Surrogate-model predictions

| compound | symmetry | system | theory | result |
|---|---|---|---|---|
| wurtzite AlN | - | nearest-neighbour configuration of substitutional As on the N site and an interstitial Na atom | ML-predicted HSE06 | neutral complex dissociation energy 0.22 eV |
| 3C-SiC | F-43m | Sb at a C site paired with a Li atom at an interstitial site | estimated HSE06 | neutral complex dissociation energy -0.15 eV |
| monoclinic HfO2 | - | substitutional Zr on the Hf site paired with Na occupying one Hf site at nearest-neighbour distance | ML-estimated HSE06 | binding energy with the Fermi level at the conduction band's bottom -0.04 eV |
| hexagonal GaN | - | Ni_Ga-Li_i complex | estimated HSE06 | binding energy with pair and constituents neutral 2.96 eV |
| B4 ZnO | - | interstitial chlorine next to an extra, interstitial nickel atom | ML-estimated HSE06 | binding energy (positive if they attract) (Fermi level at mid-gap) -0.35 eV |